# Estimates from a network trained on simulations for possibly hypothetical materials (not calculations)

InxGa1−xAs (x = 0.25)/GaP1−xSbx (x = 0.125) on InP(001) by ML-HSE06 + SOC (remark: this method failed a lab check) → ΔE_c (second layer relative to the first layer) 0.35 eV
InxAl1−xSb (x = 0.0625)/InAs1−xPx (x = 0.25) on AlSb(001) by ML-HSE06 + SOC (remark: this method failed a lab check) → ΔE_c (second layer relative to the first layer) -1.38 eV
InAs0.1875P0.6875Sb0.125/InAs on GaSb(001) by ML-HSE06 + SOC (remark: this method failed a lab check) → ΔE_c (second layer relative to the first layer) -0.30 eV
ZnxCd1−xSe (x = 0.3125)/Si1−xGex (x = 0.15625) on InP(001) by ML-HSE06 + SOC (remark: this method failed a lab check) → ΔE_c (second layer relative to the first layer) -0.14 eV
Si1−xGex (x = 0.46875)/Sn1−xGex (x = 0.5) on Si(110) by ML-HSE06 + SOC (remark: this method failed a lab check) → ΔE_c (second layer relative to the first layer) -0.34 eV
Si1−xGex (x = 0.96875)/InxGa1−xP (x = 0.25) on GaAs(110) by ML-HSE06 + SOC (remark: this method failed a lab check) → ΔE_c (second layer relative to the first layer) 0.27 eV
In0.9375Ga0.0625As0.375P0.625/In0.125Ga0.875As0.375Sb0.625 on InP(001) by ML-HSE06 + SOC (remark: this method failed a lab check) → ΔE_c (second layer relative to the first layer) 0.34 eV
GaAs0.5Sb0.5/In0.0625Al0.9375As0.5625Sb0.4375 on In0.05Ga0.95As(001) by ML-HSE06 + SOC (remark: this method failed a lab check) → ΔE_c (second layer relative to the first layer) -0.13 eV
Al0.5Ga0.5As0.5625Sb0.4375/Al0.8125Ga0.1875As0.125Sb0.875 on Ge(110) by ML-HSE06 + SOC (remark: this method failed a lab check) → ΔE_c (second layer relative to the first layer) -0.26 eV
Al0.5625Ga0.4375As0.9375Sb0.0625/GaAs on GaAs(001) by ML-HSE06 + SOC (remark: this method failed a lab check) → ΔE_c (second layer relative to the first layer) -0.30 eV
Hg0.5625Cd0.0625Mg0.375Te/AlxGa1−xSb (x = 0.3125) on GaSb(001) by ML-HSE06 + SOC (remark: this method failed a lab check) → ΔE_c (second layer relative to the first layer) 0.50 eV
InxGa1−xAs (x = 0.3125)/InAs1−xPx (x = 0.6875) on GaSb(001) by ML-HSE06 + SOC (remark: this method failed a lab check) → ΔE_c (second layer relative to the first layer) 0.24 eV
In0.4375Ga0.5625As0.5625P0.4375/In0.6875Al0.3125As0.625Sb0.375 on In0.5Al0.5As(001) by ML-HSE06 + SOC (remark: this method failed a lab check) → ΔE_c (second layer relative to the first layer) 0.19 eV
As0.28125Ge0.71875/Si0.5Ge0.5 on Si0.5Ge0.5(001) by ML-HSE06 + SOC (remark: this method failed a lab check) → ΔE_c (second layer relative to the first layer) -0.20 eV
Si0.65625Ge0.34375/Si0.9375Ge0.0625 on Si0.5Ge0.5(001) by ML-HSE06 + SOC (remark: this method failed a lab check) → ΔE_c (second layer relative to the first layer) -0.25 eV
InxGa1−xAs (x = 0.125)/Al0.375Ga0.625As0.6875P0.3125 on AlP0.5625Sb0.4375(001) by ML-HSE06 + SOC (remark: this method failed a lab check) → ΔE_c (second layer relative to the first layer) 0.47 eV